Properties predicted by machine learning.

According to an ML model of a dielectric-dependent hybrid + SOC, the AgNbO3–YxBi1−xGaO3 (x = 0.5) heterointerface on BiInO3(001) (remark: this method failed a lab check) has a conduction band discontinuity ΔEc (positive if higher in Y0.5Bi0.5GaO3) of 1.64 eV.
At the ML model of a dielectric-dependent hybrid + SOC level, the LaxBi1−xGaO3 (x = 0.5)–LaScO3 heterointerface on PrScO3(001) (remark: this method failed a lab check) shows a conduction band discontinuity ΔEc (positive if higher in LaScO3) of 1.61 eV.
At the ML model of a dielectric-dependent hybrid + SOC level, the KNbxSb1−xO3 (x = 0.75)–BaxPb1−xSnO3 (x = 0.5) heterointerface on Ba0.5Sr0.5TiO3(001) (remark: this method failed a lab check) shows a conduction band discontinuity ΔEc (positive if higher in Ba0.5Pb0.5SnO3) of 0.32 eV.
At the ML model of a dielectric-dependent hybrid + SOC level, the CaSnO3–LaScO3 heterointerface on NaTaO3(001) (remark: this method failed a lab check) shows a conduction band discontinuity ΔEc (positive if higher in LaScO3) of 1.93 eV.
At the ML model of a dielectric-dependent hybrid + SOC level, the KTaO3–YxBi1−xScO3 (x = 0.5) heterointerface on SrTiO3(001) (remark: this method failed a lab check) shows a conduction band discontinuity ΔEc (positive if higher in Y0.5Bi0.5ScO3) of 1.51 eV.
At the ML model of a dielectric-dependent hybrid + SOC level, the BaxPb1−xZrO3 (x = 0.5)–LaScO3 heterointerface on Ba0.5Ca0.5ZrO3(001) (remark: this method failed a lab check) shows a conduction band discontinuity ΔEc (positive if higher in LaScO3) of 1.41 eV.
At the ML model of a dielectric-dependent hybrid + SOC level, the KNbO3–LaScxY1−xO3 (x = 0.25) heterointerface on YLuO3(001) (remark: this method failed a lab check) shows a conduction band discontinuity ΔEc (positive if higher in LaSc0.25Y0.75O3) of 3.76 eV.
According to an ML model of a dielectric-dependent hybrid + SOC, the β-(AlxIn1−x)2O3 (x = 0.75)–β-(AlxGa1−x)2O3 (x = 0.625) heterointerface on β-Al0.25Ga1.75O3(−201) (remark: this method failed a lab check) has a conduction band discontinuity ΔEc (positive if higher in β-Al1.25Ga0.75O3) of 0.08 eV.